Task: estimate the ML-DFT-r2SCAN result for the SrB2S4(120) surface [P21/c, monoclinic] (from the bulk band edges).
Answer: ionisation energy 5.69 eV

Task: estimate the ML-DFT-r2SCAN result for the PtO2(011) surface [P21/c, monoclinic] (from the bulk band edges).
Answer: ionisation energy 7.10 eV

Q: What does ML-DFT-r2SCAN give for the (010) surface of BaSiAsP [Cc] (from the bulk band edges)?
A: The ionisation energy is 3.81 eV.

Q: What does ML-DFT-HSE06 give for the (10-11) surface of Rb3In2Br9 [P-3m1] (from the bulk band edges)?
A: The ionisation energy is 7.21 eV.

Task: estimate the ML-r2SCAN+rVV10 result for the (111) surface of NaNH2 [P21/m] (from the bulk band edges).
Answer: ionisation energy 4.11 eV

Task: estimate the ML-DFT-HSE06 result for the La4FeOS6(101) surface [Cm, monoclinic] (from the bulk band edges).
Answer: ionisation energy 5.38 eV

Q: What does ML-DFT-r2SCAN give for the RbPtAlO4(001) surface [Imma, orthorhombic] (from the bulk band edges)?
A: The ionisation energy is 2.20 eV.

Q: What does ML-r2SCAN+U+rVV10 give for the SF5(110) surface [Pbcm, orthorhombic] (from the bulk band edges)?
A: The ionisation energy is 9.15 eV.

Task: estimate the ML-DFT-HSE06 result for the (101) surface of CaZnPF [P4/nmm] (from the bulk band edges).
Answer: ionisation energy 4.07 eV

Q: What does ML-r2SCAN+rVV10 give for the Ge2As2Se5(0001) surface [P-3m1, trigonal] (from the bulk band edges)?
A: The ionisation energy is 4.97 eV.

Task: estimate the ML-DFT-HSE06 result for the NiF2(110) surface [P42/mnm, tetragonal] (from the bulk band edges).
Answer: ionisation energy 9.63 eV

Task: estimate the ML-DFT-r2SCAN result for the (010) surface of SrPa2O6 [C2/m] (from the bulk band edges).
Answer: ionisation energy 5.66 eV